Rough figures, taken from calculations and perturbed at random

Within approximate HSE06, the 1NN complex of a single Li interstitial with one Zn atom in place of a host Ga atom in cubic GaAs is found to have a binding energy (positive if they attract) (between neutral defects) of 1.99 eV.
The Si_Hf-Y_Hf complex in monoclinic HfO2 was studied in approximate HSE06 (remark: some electrons of Si_Hf–Y_Hf(-2) may be the host's own; some electrons of Si_Hf–Y_Hf(-3) may be the host's own), where its (-2/-3) level measured from the valence band maximum equals 5.12 eV.
Ti on Hf's site next to a vacancy of Si in hafnon (HfSiO4) was studied in approximate HSE06 (remark: Ti_Hf–v_Si can rearrange into a lower defect; v_Si can rearrange into a lower defect), where its binding energy (positive if they attract) (Ti_Hf(0) + v_Si(-1) → Ti_Hf–v_Si(-1)) equals 0.81 eV.
The N vacancy beside Li replacing an Al atom in w-AlN was studied in approximate HSE06, where its +1/0 thermodynamic level (from VBM) equals 1.78 eV.
The nearest-neighbour configuration of one Zn atom in place of a host Al atom and the Si_Al substitutional defect in alpha-Al2O3 was studied in approximate HSE06 (remark: some electrons of Si_Al–Zn_Al(-4) may be the host's own; Si_Al–Zn_Al(-4) may not be converged; some electrons of Si_Al(-3) may be the host's own), where its fixed-charge binding energy (q = -4) equals -0.55 eV.
Within approximate HSE06, a nearest-neighbor pair of Ge replacing a Si atom and Al substituting for Si in 4H-SiC is found to have an association energy for Al_Si(-1) + Ge_Si(0) → Al_Si–Ge_Si(-1) of 0.05 eV.
Within approximate HSE06, the C_Si-Cr_i pair in diamond cubic Si [Fd-3m] is found to have a E_B (neutral) of 0.57 eV.
Zn on the Ga site beside Ca substituting for Ga in β-Ga2O3 was studied in approximate HSE06, where its neutral binding energy equals -0.1 eV.